Machine-learning estimates for known or invented materials (not first-principles results).

[ML-r²SCAN with HSE06 band edges] Cu3OPSe3 in Cm, no. 8, As(Se) center (remark: further charges may be stable): (0/−) defect level above the top of the valence band = 0.17 eV
[ML-r²SCAN+rVV10] Te4O9 (0001) [R-3] with a PrNbO4 (22-1) [C2/c] overlayer (remark: this method failed a lab check): work of separation per unit area = 0.87 J/m²
[ML-r²SCAN+rVV10] Sb2Se in Cmm2: bulk modulus = 37.6 GPa
[ML-HSE06+SOC] InxAl1−xP (x = 0.9375)/Hg0.6875Mg0.3125S0.375Se0.625 heterostructure, (001) orientation, at the in-plane lattice constant of In0.5625Al0.4375P (remark: this method failed a lab check): conduction band lineup (Hg0.6875Mg0.3125S0.375Se0.625 measured from In0.9375Al0.0625P) = -0.87 eV
[ML-r2SCAN meta-GGA] CaHInSi in P3m1, no. 156: total (electronic + ionic) dielectric constant = 24.8
[ML-r2SCAN meta-GGA] Fe3Ge7Ru21Ti in C2/m, no. 12: formation energy per atom = -0.11 eV/atom
[ML-r2SCAN meta-GGA] AgPbSbS3 in P-1: αV/3 at 300 K = 17.3 ppm/K
[ML-r²SCAN+rVV10] Sc2Ni9Ir in P-6m2: rigidity modulus = 83 GPa
[ML-HSE06, on the structure from r²SCAN] GeHgMnO4 in Pnma, no. 62: optical dielectric constant = 3.97
[ML-r²SCAN with HSE06's shift] Ca0.84Nb0.16O1.24 glass (remark: a learned potential made the glass; this method failed a lab check): estimated optical band gap Eg from the Tauc plot = 4.53 eV
[ML-r²SCAN+rVV10] Ag2CuSiTe4 in I-42m, no. 121: bulk modulus = 54 GPa
[ML-r2SCAN meta-GGA] Ni5Au3 in Cmmm, (001) surface: E_ads(F) from r2SCAN = 0.45 eV
[ML-r2SCAN meta-GGA] La-Zn-Bi compound La6Zn23Bi in Fm-3m, no. 225, single La ↔ Zn site swap, charge: 0: site-exchange energy for two neighboring atoms = 2.87 eV
[ML-r²SCAN+D3] Ga12Ge13Te75 glass (remark: a learned potential made the glass): energy of formation (E_form) = -0.03 eV/atom
[ML-HSE06 hybrid DFT] CaIn2P2 in P63/mmc, Si on P's site (remark: further charges may be stable): (0/−) defect level above the top of the valence band = 0.01 eV
[ML-r²SCAN+U and HSE06] AsBiFeO5 in P-1, no. 2: total (electronic + ionic) dielectric constant = 14.1
[ML-HSE06 hybrid DFT] Ba5AlRh2O11 in Pnma: optical dielectric constant = 5.82
[ML-r²SCAN+rVV10] Ge19Se48Te33 glass (remark: a learned potential made the glass): E = 15.9 GPa
[ML-r2SCAN meta-GGA] Li (lithium metal) in P63/mmc, no. 194, Sn at infinite dilution: impurity solution energy relative to its pure element = -1.39 eV
[ML-r2SCAN meta-GGA] Nd12Cr2Ga2O23 (neodymium chromium gallium oxide) in Pm, no. 6 (remark: 4f levels left out): estimated band gap Eg = 1.16 eV
[ML-HSE06+SOC] InxAl1−xAs (x = 0.75)/In0.6875Al0.0625Ga0.25As heterostructure, (110) orientation, at the in-plane lattice constant of InP (remark: this method failed a lab check): conduction band lineup (In0.6875Al0.0625Ga0.25As measured from In0.75Al0.25As) = -0.22 eV
[ML-r2SCAN meta-GGA] Ba2BrH2IO2(01-11) surface in P3m1, no. 156, from the bulk band edges: ionization potential = 5.61 eV
[ML-r2SCAN meta-GGA] Zr2In12N3O6 in P2/m: formation energy per atom = -1.19 eV/atom
[ML-r²SCAN+rVV10] Ge28Sb57Si15 glass (remark: a learned potential made the glass): formation energy relative to the pure elements = 0.18 eV/atom